A fitted model's guesses (not first-principles results).

Crystal, Symmetry, Functional, Unscreened intraband plasma energy [eV]
tetragonal FePt6Cd, P4/mmm, ML-r2SCAN meta-GGA, 5.4
tetragonal Se2Pt2In, P4/mbm, ML-r2SCAN meta-GGA, 3.6
hexagonal CsEuS2, P6_3/mmc, ML-r²SCAN+rVV10, 1.2
orthorhombic Sr2IrPt2, Immm, ML-r2SCAN meta-GGA, 4.3
monoclinic Ta5Zn4Co6Ir2, P2_1, ML-r2SCAN meta-GGA, 1.8
Pd3AuNb4, R3, ML-r2SCAN meta-GGA, 4.2
monoclinic GaTaSn, C2/m, ML-r2SCAN meta-GGA, 4.2
La2NiFe3Si4, P-4m2, ML-r2SCAN meta-GGA, 2.1
monoclinic La4Sc3TiIn2C3, Cm, ML-r2SCAN meta-GGA, 2.0
Zr9Ta3Mn2C6N, Cmcm, ML-r2SCAN meta-GGA, 2.3
tetragonal Ta2NbHg, P4/nmm, ML-r2SCAN meta-GGA, 4.7
rhombohedral Sr2NiZn, R3m, ML-r²SCAN+rVV10, 3.8
tetragonal Sc2Au7Bi, P-4m2, ML-r2SCAN meta-GGA, 3.9
orthorhombic Pd3Mn4Ga2, Imm2, ML-r2SCAN meta-GGA, 3.4
tetragonal Ba3Ca2La3Sn6Pd22, P4/n, ML-r2SCAN meta-GGA, 2.6
ScVSn3, Cmmm, ML-r2SCAN meta-GGA, 2.2